Surrogate-model predictions

At the ML-predicted hybrid DFT (HSE06) level, P on Zn's site next to a vacancy of Zn in zinc-blende ZnSe in F-43m shows a binding energy (positive if they attract) (between neutral defects) of 1.9 eV.
At the estimated hybrid DFT (HSE06) level, a complex of a Se substitutional on O and an Al substitutional on Hf in ferroelectric orthorhombic HfO2 shows a binding energy (positive if they attract) (Fermi level at mid-gap) of 1.09 eV.
According to estimated DFT (r2SCAN), Ga migration by the vacancy mechanism in ZrN in Fm-3m (rock-salt, on Zr's site, paired with a vacancy of Zr) has a migration barrier of 3.69 eV.
According to ML-estimated hybrid DFT (HSE06), Sb on Si's site next to interstitial Cl in 4H-SiC in P63mc (remark: shallow levels aren't counted) has a transition level above valence band (+2/0) of 1.84 eV.